Calculated results with some random noise added

With approximate hybrid DFT (HSE06), we obtain for a C_O-Li_Ga pair in beta-Ga2O3 (remark: C_O–Li_Ga(-1) has rearranged away from the named sites; C_O–Li_Ga(-2) has rearranged away from the named sites) a transition level below conduction band (-1/-2) of 0.62 eV.
Calculations on a Cl_O-Sr_Zr pair in baddeleyite (ZrO2) with approximate hybrid DFT (HSE06) yield a transition level below conduction band (+4/+3) of 5.06 eV.
Calculations on N on B's site next to O on N's site in h-BN (space group P63/mmc) with approximate hybrid DFT (HSE06) yield a transition level below conduction band (0/-1) of 1.38 eV.